Machine-learning estimates, not calculations

estimated HSE predicts that a Ge-for-Si substitution paired with an Au-for-C substitution in 3C-SiC has a pair binding energy (energy released on pairing) for Au_C′ + Ge_Si× ⇌ (Au_C–Ge_Si)′ of 0.17 eV.

ML-estimated HSE predicts that a Zn-for-Al substitution paired with a Sb-for-Al substitution in alpha-Al2O3 (R-3c) has a pair binding energy (energy released on pairing) for EF at the VBM of -0.36 eV.

surrogate HSE predicts that Br diffusing interstitially in zinc-blende GaSb (q=-1) has a migration barrier of 1.03 eV.

ML-predicted HSE predicts that the O vacancy paired with an Ag-for-La substitution in A-La2O3 (remark: shallow levels aren't counted) has a (2+/+) level relative to the valence band maximum of 1.02 eV.

surrogate HSE predicts that interstitial Ni paired with a Ti-for-Zr substitution in zircon (ZrSiO4) (remark: shallow levels aren't counted) has a (2+/+) level relative to the valence band maximum of 2.5 eV.

ML-HSE gives interstitial vanadium paired with the O vacancy in monoclinic ZrO2 (remark: shallow levels aren't counted) a (+/0) level relative to the valence band maximum of 4.13 eV.

ML-HSE predicts that a La-for-Ga substitution paired with a Hf-for-Ga substitution in beta-Ga2O3 has a pair binding energy (energy released on pairing) for neutral pair from neutral constituents of 0.1 eV.

ML-HSE predicts that a Cu-for-Si substitution paired with an As-for-Si substitution in alpha-quartz SiO2 (P3221) has a pair binding energy (energy released on pairing) for As_Si× + Cu_Si′′ ⇌ (As_Si–Cu_Si)′′ of 2.47 eV.

ML-estimated r²SCAN predicts that the Y–vacancy pair moving on the Nb sublattice in bcc Nb has a migration barrier of 1.14 eV.

surrogate HSE gives Ta on Ga's site next to interstitial N in InGaZnO4 (P2/m) (an ordered alloy) a pair binding energy (energy released on pairing) for Ta_Ga•• + N_i′ ⇌ (Ta_Ga–N_i)• of 1.43 eV.

estimated HSE gives interstitial Co paired with an Al-for-Mg substitution in periclase (MgO) a pair binding energy (energy released on pairing) for Al_Mg• + Co_i× ⇌ (Al_Mg–Co_i)• of 0.26 eV.

ML-predicted HSE predicts that the As–vacancy pair moving on the Te sublattice in zinc-blende ZnTe (q=-1) has a migration barrier of 2.06 eV.

ML-predicted r²SCAN predicts that Te migration by the vacancy mechanism in GeO2 (P42/mnm) (rutile, on O's site, paired with a vacancy of O, charge +2) has a migration barrier of 3.05 eV.

surrogate HSE predicts that As on Hf's site next to Ba on Hf's site in monoclinic HfO2 (P21/c) (remark: shallow levels aren't counted) has a (3-/5-) level relative to the valence band maximum of 5.35 eV.

ML-estimated HSE predicts that the Se vacancy paired with a Si-for-Se substitution in zinc-blende ZnSe (F-43m) (remark: shallow levels aren't counted) has a (+/0) level relative to the valence band maximum of 0.82 eV.

surrogate HSE predicts that a Mg-for-Hf substitution paired with a Cu-for-Si substitution in Hf1 O4 Si1 (I41/amd) has a pair binding energy (energy released on pairing) for Cu_Si′′′ + Mg_Hf′′ ⇌ (Cu_Si–Mg_Hf)′′′′′ of -1.85 eV.

ML-HSE predicts that In on Zn's site next to interstitial F in wurtzite ZnO (P63mc) has a pair binding energy (energy released on pairing) for In_Zn• + F_i× ⇌ (In_Zn–F_i)• of 0.14 eV.

ML-predicted HSE gives a Li-for-Ti substitution paired with a B-for-Sr substitution in tetragonal SrTiO3 (I4/mcm) (remark: shallow levels aren't counted) a (2-/4-) level relative to the valence band maximum of 3.36 eV.

ML-HSE predicts that a Na-for-Ga substitution paired with a C-for-Ga substitution in alpha-GaN has a pair binding energy (energy released on pairing) for C_Ga• + Na_Ga× ⇌ (C_Ga–Na_Ga)• of 1.74 eV.

estimated HSE gives a Hf-for-Sn substitution paired with an As-for-O substitution in tetragonal SnO a pair binding energy (energy released on pairing) for As_O′ + Hf_Sn× ⇌ (As_O–Hf_Sn)′ of 0.02 eV.

ML-predicted HSE predicts that Ta diffusing interstitially in rhombohedral LaAlO3 (q=+5) has a migration barrier of 3.4 eV.

ML-estimated HSE predicts that Ru diffusing interstitially in diamond-cubic C (q=+2) has a migration barrier of 3.29 eV.

estimated HSE predicts that interstitial Li paired with O at a substitutional site in diamond cubic Si (remark: shallow levels aren't counted) has a (+/0) level relative to the valence band maximum of 0.65 eV.

ML-HSE predicts that a Zn-for-Mo substitution paired with a C-for-S substitution in 2H-MoS2 (P63/mmc) (remark: shallow levels aren't counted) has a (2-/3-) level relative to the valence band maximum of 1.32 eV.